Nb3TiRh2 (P4/mmm) by ML-r²SCAN -> ħω_p 4.87 eV
Zr2Ni on an AlN(000-1) substrate by ML-r²SCAN -> interfacial energy 1.41 J/m2
Gd4Si3S12 (R3c, rhombohedral) by ML-r²SCAN (remark: without LO-TO splitting) -> highest phonon wavenumber at q = 0 (without LO–TO splitting) 559 cm^-1
Fe in Ru at 600 K by ML-r²SCAN -> ΔG_seg at grain boundaries -0.28 eV